Neural-network predictions for real and hypothetical materials

ML-r2SCAN run on AlGaN2(10-10) covered by V2Ga5 finished: interface energy = 1.78 J/m²
ML-r2SCAN run on AlP(001) covered by Ga finished: interface energy = 0.66 J/m²
ML-r2SCAN run on α-Ga2O3(0001) covered by VIr3 finished: interface energy = 2.14 J/m²
ML-r2SCAN run on NbIr on GaSb(001) finished: interface energy = 0.92 J/m²
ML-r2SCAN run on GaN(000-1) covered by Ta2Co finished: interface energy = 0.99 J/m²
ML-r2SCAN run on AlGaN2(10-10) covered by Ti3Rh5 finished: interface energy = 1.34 J/m²
ML-r2SCAN run on Si(110) covered by NiSb, with segregated Sb finished: interface energy = 0.66 J/m²
ML-r2SCAN run on AlSb(001) covered by MoIr3 finished: interface energy = 0.57 J/m²
ML-r2SCAN run on Sn on InAlP2(110) finished: interface energy = 0.48 J/m²
ML-r2SCAN run on Sr on α-Ga2O3(11-20) finished: interface energy = -5.10 J/m²
ML-r2SCAN run on diamond(111) covered by Mo2B finished: interface energy = 3.79 J/m²
ML-r2SCAN run on O-terminated diamond(001) covered by HfN finished: interface energy = -5.00 J/m²
ML-r2SCAN run on V3Sn on InGaAs2(110) finished: interface energy = 0.66 J/m²
ML-r2SCAN run on MgAu on ZnO(0001) finished: interface energy = -2.05 J/m²
ML-r2SCAN run on ZnO(000-1) covered by ScRu finished: interface energy = -3.05 J/m²
ML-r2SCAN run on RhO2 on AlGaAs2(110) finished: interface energy = -5.16 J/m²